A fitted model's guesses for possibly hypothetical materials (not simulated directly)

glassy MgSiTiON (25.2 at.% Mg, 15.9 at.% Si, 3.1 at.% Ti, 40.7 at.% O and 15.1 at.% N) by ML-r2SCAN (remark: a learned potential made the glass) → predicted E_g including tail states 2.75 eV
amorphous Si63Se37 by ML-r2SCAN+D3 (remark: a learned potential made the glass) → predicted E_g excluding tail states 1.76 eV
amorphous Si27Se73 by ML-r2SCAN+D3 (remark: a learned potential made the glass) → predicted E_g excluding tail states 2.21 eV
glassy SiMgYON (24.6 at.% Si, 10.3 at.% Mg, 6.2 at.% Y, 39.5 at.% O and 19.5 at.% N) by ML-HSE06 (remark: a learned potential made the glass) → predicted E_g including tail states 4.43 eV
amorphous Sb57Sr29La14 oxide by ML-HSE06 (remark: a learned potential made the glass) → predicted E_g including tail states 4.07 eV
amorphous Si12As17S55Se16 by ML-HSE06 (remark: a learned potential made the glass) → predicted E_g excluding tail states 2.88 eV
glassy Ge-S-Se-Si (33 at.% S, 19 at.% Se and 4 at.% Si, balance Ge) by ML-HSE06 (remark: a learned potential made the glass) → predicted E_g excluding tail states 2.10 eV
glassy Se-Ge-As (20 at.% Ge and 6 at.% As, balance Se) by ML-HSE06 (remark: a learned potential made the glass) → predicted E_g excluding tail states 2.38 eV
glassy Se-Te-As-Ge (18 at.% Te, 6 at.% As and 6 at.% Ge, balance Se) by ML-HSE06 (remark: a learned potential made the glass) → predicted E_g excluding tail states 1.83 eV
amorphous Ti49Al31Tb17Si3 oxide by ML-r2SCAN (remark: a learned potential made the glass) → predicted E_g including tail states 3.14 eV
amorphous Si17Ga22Te61 by ML-r2SCAN+D3 (remark: a learned potential made the glass) → predicted E_g excluding tail states 1.31 eV
glassy silicon strontium tantalum titanium oxide (Sr/(Si+Sr+Ta+Ti) = 0.24, Ta/(Si+Sr+Ta+Ti) = 0.11, Ti/(Si+Sr+Ta+Ti) = 0.05) by ML-r2SCAN (remark: a learned potential made the glass) → predicted E_g including tail states 3.59 eV